Predictions of a model fitted to DFT for materials that may not exist

When orthorhombic BaY₂Se₄ (Cmcm) (at 300 K) is calculated with ML-r2SCAN+rVV10, the percentage of the inverse lifetime of heat-carrying phonons due to four-phonon collisions is 11.1.
When rhombohedral Ba₂SrLaAu₈ (R3̄m) is calculated with ML-r2SCAN meta-GGA, the ε″ (interband, 2 eV) is 9.4.
We ran ML-r2SCAN meta-GGA on monoclinic U₂MgTaO₆ (P2₁/c) and found that its ΘCW is 68 K.
We ran ML-r2SCAN+rVV10 on orthorhombic cesium tetrathiomolybdate (Pnma) (at 300 K) and found that its phononic part of the thermal conductivity is 0.45 W/mK.
We ran ML-r2SCAN+U shifted to the HSE06 gap on monoclinic Na₄HfRhO₆ (C2) and found that its birefringence Δn at 589 nm is 0.78.
We ran ML-r2SCAN meta-GGA on Hf2Mg2C3 (C2/m) and found that its lowest plasmon energy ħω_pl is 17.7 eV.
When Cu6S5Se (C2/m) is calculated with ML-r2SCAN+rVV10, the sound velocity vT (shear mode) is 2.07 km/s.
We ran ML-r2SCAN with spin–orbit coupling on monoclinic In₆AgAs₃P₆ (Cc) and found that its CB spin splitting is 0.1 meV.
When monoclinic MnAl₄FeS₈ (P2₁/c) is calculated with ML-r2SCAN meta-GGA, the MFA critical temperature Tc is 207 K.
We ran ML-r2SCAN meta-GGA on monoclinic Cs₁₂NaCr₄Cd₂InSe₁₆ (P2₁/c) and found that its phonon free energy at 200 K is -23.4 meV atom⁻¹.
When Sb₂TeSe₂(0001) covered by rhombohedral GeTe(112̄0) is calculated with ML-r2SCAN+rVV10 with HSE06 band edges, the CBO (GeTe − Sb₂TeSe₂) is 0.61 eV.
We ran ML-r2SCAN meta-GGA on Hg2Te2O7 (C2/c) and found that its binding energy per atom relative to free atoms (SOC included) is 3.01 eV atom⁻¹.
We ran ML-r2SCAN shifted to the HSE06 gap on Na5In(P2O7)2 (P-1) and found that its Abbe's number is 74.
We ran ML-r2SCAN+rVV10 on monoclinic Y₉Zr₃Sn₁₆Sb₂As₆ (P2/c) and found that its electrical resistivity times electron mean free path (ρ·λ) for transport along the best axis is 20.1 ×10⁻¹⁶ Ω m².
When Co3Si5 (P-3m1) is calculated with ML-r2SCAN meta-GGA, the C44 is 100.1 GPa.
When orthorhombic HfYZn₄ (Immm) is calculated with ML-r2SCAN meta-GGA, the energy width ΔE of the hyperbolic window is 0.000 eV.